| crystal | space group | functional | remark | top optical phonon [cm⁻¹] |
|---|---|---|---|---|
| Ba₇Hf₄O₂₁Zn₆ | #216 | ML-r²SCAN | without LO-TO splitting | 743 |
| As₃H₃O₉Sc₂ | #176 | ML-r²SCAN | without LO-TO splitting | 2673 |
| Bi₂CaS₄ | #166 | ML-r2SCAN+rVV10 | without LO-TO splitting | 298 |
| MgBeSe2 | P3m1 | ML-r2SCAN+rVV10 | without LO-TO splitting | 485 |
| Mg3Ga3NbSi2O14 | Imma | ML-r²SCAN | without LO-TO splitting | 978 |
| Li₂MoO₉V₂ | #15 | ML-r²SCAN | without LO-TO splitting | 1030 |
| AlGaN₃Tl | #5 | ML-r²SCAN | without LO-TO splitting | 722 |
| MgZnSe2 | I-42d | ML-r2SCAN+rVV10 | without LO-TO splitting | 295 |